| Compound | Theory | Remark | Result |
|---|---|---|---|
| WB contact on ZnO(0001) | ML-r²SCAN with HSE06 band edges | this method failed a lab check | Schottky barrier height for electrons -0.2 eV |
| amorphous SiN0.37 (2.589 g/cm3) | ML-r²SCAN+rVV10 | a learned potential made the glass | elastic modulus (E) 154 GPa |